ML ZrS₃ supported on TiN(100) by ML-r²SCAN+rVV10 => W_ad (unrelaxed) 1.31 J m-2
ML α-In₂Se₃ (tetrahedral In down) supported on Sb(011̄2) by ML-r²SCAN+rVV10 => W_ad (unrelaxed) 0.28 J m-2
ML SnSe supported on Pd(110) by ML-r²SCAN+rVV10 => W_ad (unrelaxed) 3.11 J m-2
ML GaS supported on NiSi₂(110) by ML-r²SCAN+rVV10 => W_ad (unrelaxed) 0.31 J m-2
ML WSSe (S side down) supported on Y(0001) by ML-r²SCAN+rVV10 => W_ad (unrelaxed) 2.24 J m-2
ML BiOCl supported on graphite by ML-r²SCAN+rVV10 => W_ad (unrelaxed) 0.25 J m-2
ML GaSe supported on Ru(101̄0) by ML-r²SCAN+rVV10 => W_ad (unrelaxed) 1.25 J m-2
ML arsenene supported on IrO₂(110) by ML-r²SCAN+rVV10 => W_ad (unrelaxed) 2.10 J m-2